Approximate values: calculated results with some random noise added.

Density functional theory with approximate PBE0 puts the (0/-3) thermodynamic transition level above the valence band edge for the magnesium-nitrogen pair (Mg_Zr–N_O) in baddeleyite (zirconia) at about 2.82 eV.
We consider the arsenic-oxygen pair (As_Ga–O_As) in gallium arsenide, for which the approximate r²SCAN (+1/-1) thermodynamic transition level above the valence band edge is 0.91 eV.
We report the approximate r²SCAN (-2/-3) thermodynamic transition level above the valence band edge for the gallium-vacancy pair (Ga_Al–V_Al) in theta-alumina (remark: Ga_Al–v_Al(-3) may not be converged) as 1.14 eV.
With the approximate HSE functional, the (+3/+1) thermodynamic transition level above the valence band edge for Bi on Si's site next to interstitial Si in diamond cubic Si (Fd-3m) works out to about 0.05 eV.
Entry for the fluorine-titanium pair (F_O–Ti_Hf) in monoclinic hafnium oxide (No. 14): approximate PBE0 (+1/0) thermodynamic transition level above the valence band edge = about 3.71 eV.
The approximate HSE prediction for the (0/-2) thermodynamic transition level above the valence band edge of the hydrogen-hydrogen pair (Hᵢ–Hᵢ) in zircon-type ZrSiO₄ is 5.74 eV.
If you need the (+2/+1) thermodynamic transition level above the valence band edge for Hf on Y's site next to a vacancy of O in cubic Y2O3 (Ia-3), approximate r²SCAN gives about 3.1 eV.
In the approximate PBE0 description of the fluorine-titanium pair (F_O–Ti_Hf) in hafnon (hafnium silicate) (remark: some electrons of F_O–Ti_Hf(-4) may be the host's own), the (-3/-4) thermodynamic transition level above the valence band edge is about 7.5 eV.
Modelling the fluorine-nitrogen pair (F_O–N_O) in cubic yttrium oxide (No. 206) with approximate HSE, one finds that the (0/-2) thermodynamic transition level above the valence band edge is about 6.04 eV.
Entry for the magnesium-copper pair (Mg_Al–Cuᵢ) in α-alumina (remark: Mg_Al–Cu_i(+2) can rearrange into a lower defect; Mg_Al–Cu_i can rearrange into a lower defect): approximate HSE (+2/+1) thermodynamic transition level above the valence band edge = 1.1 eV.
